At the ML-RPBE level, the (111) facet of HfCuAs (F-43m) shows an adsorption energy of NH2 by RPBE of -0.8 eV.

According to an ML model of the study of adsorption in HSE06 (starting from r2SCAN's structures), the (001) facet of PdAg6Au (Cmcm) has an adsorption energy of Cl by HSE06 of -0.6 eV.

According to an ML model of the study of adsorption in HSE06+D4 (starting from r2SCAN's structures), the (100) surface of MgMnSi4O10 (P4/ncc) has an adsorption energy of H by HSE06+D4 of -0.3 eV.

At the ML-RPBE level, the (100) facet of BaNbO3 (C2/m) shows an adsorption energy of H by RPBE of -0.2 eV.

According to ML-r2SCAN meta-GGA, the (0001) facet of AgBi2S4 (R-3m) has an adsorption energy of S by r2SCAN of 0.8 eV.

At the ML-RPBE level, the (010) surface of LaTi5N8 (P21/c) shows an adsorption energy of Cl by RPBE of -1.0 eV.

According to an ML model of the study of adsorption in HSE06+D4 (starting from r2SCAN's structures), the (230) facet of Ca2CoCr2TiO8 (Pmn21) has an adsorption energy of O by HSE06+D4 of 0.2 eV.

According to ML-r2SCAN meta-GGA, the (01-11) facet of Li2ZnSeS (P3m1) has an adsorption energy of F by r2SCAN of 0.5 eV.

According to an ML model of the study of adsorption in HSE06 (starting from r2SCAN's structures), the (010) facet of HfMoTa4 (Cm) has an adsorption energy of H by HSE06 of -1.2 eV.

At the ML-BEEF-vdW, on RPBE's structures level, the (102) facet of Hf3SnRu4Pt11W3 (Pmmm) shows an adsorption energy of H by BEEF-vdW of -0.6 eV.

At the ML-RPBE level, the (-122) facet of Nb3FeP8 (P1) shows an adsorption energy of CO by RPBE of -1.1 eV.

According to ML-r2SCAN meta-GGA, the (10-10) facet of Tm6Ni16Si7 (P-6m2) has an adsorption energy of H by r2SCAN of -1.1 eV.